Estimated by a model fitted to DFT

compound  space group  system  method  remark  result
HfO2  P21/c  Y_Hf–V_Hf complex [-5], monoclinic  ML-estimated r2SCAN  -  long-range migration barrier 2.72 eV
4H-SiC  -  O_C-Sn_Si complex  ML-estimated HSE06  shallow levels aren't counted  +1/0 charge-state transition energy above the VBM 1.96 eV